Predictions of a model fitted to DFT for possibly hypothetical materials (not calculations):

ML-r2SCAN run on In3Ga3B2S2O10 (R3m) finished: total magnetic moment per atom = 0.000 μB per atom
ML-r2SCAN run on Ba3Ta6Pb4O26 (P-62m) finished: highest thickness-shear piezoelectric coupling K² = 1.6 %
ML-r²SCAN with HSE06 band edges run on wurtz-stannite MgCu2SiS4, substitutional P on the Si site, growth conditions most conducive to defect formation (remark: further charges may be stable) finished: E_f(q = 0, EF = E_VBM) = 2.17 eV
ML-r2SCAN run on Bi8Fe2RhTlS16 (R3m) finished: basal-plane hole effective mass = 4.3 m_0